Estimates from a network trained on simulations for possibly hypothetical materials (not simulated directly):

With ML-r2SCAN meta-GGA, we obtain for Sc₁₀Tb₃S₃ (P-62m, #189) (remark: probably metallic, and in good metals electrons carry most of the heat) a lower limit of lattice thermal conductivity of 0.761 W m⁻¹ K⁻¹.